Predictions of a model fitted to DFT for possibly hypothetical materials:

With ML-DFT (r2SCAN), we obtain for BaAlSi5O2N7 in P1 an electron polaron coupling constant α of 2.57.
Calculations on Al2Cd12Hg3Te17 in Pm with ML-r2SCAN+rVV10 and r2SCAN yield an electron polaron coupling constant α of 0.365.
Calculations on BaAgBiSe3 in P21/m with ML-r2SCAN+rVV10 and r2SCAN yield an electron polaron coupling constant α of 1.43.
Calculations on Rb2LiCl3 in Pnma with ML-r2SCAN+rVV10 and r2SCAN yield an electron polaron coupling constant α of 3.56.